Approximate values: calculated results with some random noise added.

When a film of MAX-phase Zr2InN(0001) on δ-Ni2Si(001) is treated with approximate r2SCAN+rVV10, the work of separation is about 4.80 J/m^2.
What does approximate r2SCAN+rVV10 give for the work of separation of a film of anti-Ruddlesden-Popper Ca4P2O(001) on orthorhombic Ca2Sn(100)? about 0.58 J/m^2.
Estimated work of separation for a film of tetragonal SrGa4(112) on trigonal HfSe2(0001) (remark: this method failed a lab check: work of separation) (approximate r2SCAN+rVV10): 0.49 J/m^2.
The short answer is that the approximate r2SCAN+rVV10 work of separation for a film of rhombohedral TlBiS2(0001) on tetragonal HfO2(101) is 0.3 J/m^2.
Question: For a film of monoclinic TaSb2(20-1) on orthorhombic GdAlO3(001) (remark: this method failed a lab check: work of separation), what is the work of separation in approximate r2SCAN+rVV10? Answer: 0.11 J/m^2.
